monoclinic Ag<sub>2</sub>BrClH<sub>2</sub>Ho<sub>2</sub>O<sub>4</sub> (space group No. 11) was studied in ML-r²SCAN+rVV10, where its E<sub>form</sub> equals -2.04 eV per atom.
tetragonal PdSe<sub>3</sub>Si (space group No. 90) was studied in ML-r²SCAN, where its E<sub>form</sub> equals -0.46 eV per atom.
Within ML-r²SCAN, tetragonal LaMg<sub>3</sub>Sc<sub>2</sub> (space group No. 123) is found to have an E<sub>form</sub> of -0.05 eV per atom.
Within ML-r²SCAN+rVV10, monoclinic B<sub>6</sub>H<sub>13</sub>HgNO<sub>2</sub>Se (space group No. 4) is found to have an E<sub>form</sub> of -0.38 eV per atom.
Within ML-r²SCAN, orthorhombic C<sub>6</sub>Co<sub>3</sub>HfY<sub>5</sub> (space group No. 44) is found to have an E<sub>form</sub> of -0.40 eV per atom.
Within ML-r²SCAN, the praseodymium magnesium cerium oxide Pr₂MgCeO₆ (space group P2₁/c) is found to have an E<sub>form</sub> of -3.49 eV per atom.
triclinic ordered ScAl<sub>0.5</sub>Ga<sub>0.5</sub>Zn<sub>3</sub>Sb<sub>4</sub> (space group No. 1) was studied in ML-r²SCAN, where its E<sub>form</sub> equals -0.29 eV per atom.
Within ML-r²SCAN, orthorhombic Ca<sub>3</sub>InO<sub>4</sub> (space group No. 18) is found to have an E<sub>form</sub> of -2.71 eV per atom.
Within ML-r²SCAN+rVV10, triclinic ordered Na<sub>3</sub>Sn<sub>1.5</sub>Ge<sub>3.5</sub>Br<sub>3</sub>Cl<sub>10</sub> (space group No. 2) is found to have an E<sub>form</sub> of -1.25 eV per atom.
Within ML-r²SCAN+rVV10, BaAgP (space group P63/mmc) is found to have an E<sub>form</sub> of -0.91 eV per atom.
monoclinic HgNiP<sub>2</sub>Se<sub>6</sub> (space group No. 5) was studied in ML-r²SCAN+rVV10, where its E<sub>form</sub> equals -0.20 eV per atom.
Within ML-r²SCAN, Pu6CoNi3Ge6 (space group Cmcm) is found to have an E<sub>form</sub> of -0.64 eV per atom.